Na₄CdGa₁₂Sb₆P₄ (I4̄2m) | ML-DFT-r2SCAN | isotropic average of the lattice thermal conductivity tensor at 300 K without isotopic disorder (phonon Boltzmann equation, r2SCAN meta-GGA): 1.75 W/m·K
Sr₂PdAs₃ (Fmmm) | ML-r2SCAN+rVV10 | K_0: 62 GPa
Zn₁₂SnSi₅O₂₄ (P1) | ML-DFT-HSE06 | high-frequency relative permittivity: 3.01
Sr5Sn2P6 (Pbam), (100) surface, from the bulk band edges | ML-DFT-HSE06 | VBM depth below vacuum: 3.08 eV